Estimated by a model fitted to DFT

At the ML-predicted HSE06 level, Ba on Hf's site next to Cd on Hf's site in monoclinic HfO2 in P21/c shows a stabilization energy of the pair in Ba_Hf(0) + Cd_Hf(-2) → Ba_Hf–Cd_Hf(-2) of 1.33 eV.
According to ML-estimated HSE06, the Li_i defect paired with Y on the Si sublattice at nearest-neighbour distance in α-quartz SiO2 has a binding energy of the pair in charge state 0 of 1.51 eV.
According to estimated HSE06, the nearest-neighbour pair of substitutional Li on the Al site and Hf occupying one Al site in α-Al2O3 in R-3c has a defect-pair binding energy for Hf_Al(0) + Li_Al(-2) → Hf_Al–Li_Al(-2) of 0.38 eV.
At the ML-HSE06 level, substitutional Lu on the Zr site in the first coordination shell of substitutional Re on the Zr site in Hf0.5Zr0.5O2 in hafnia's polar orthorhombic form, with Hf and Zr in alternate (001) planes (remark: shallow levels aren't counted) shows a E(-2/-3) − E_VBM of 5.01 eV.
According to ML-predicted HSE06, the In_C–V_C complex, q = +1 in SiC in F-43m (3C) has an energy barrier for diffusion (excluding formation) of 7.2 eV.
According to ML-predicted r2SCAN, Ge in interstitial configuration in charge state 0 in TiO2 in I41/amd (anatase) has an energy barrier for diffusion (excluding formation) of 1.03 eV.
According to estimated HSE06, Mo on Ga's site next to interstitial K in wurtzite GaN in P63mc has a binding energy (positive if they attract) (Mo_Ga(+2) + K_i(+1) → Mo_Ga–K_i(+3)) of -0.77 eV.
According to ML-HSE06, the V_Ga-O_i complex in beta-Ga2O3 in C2/m has an energy gain upon v_Ga(+1) + O_i(+1) → v_Ga–O_i(+2) of 1.82 eV.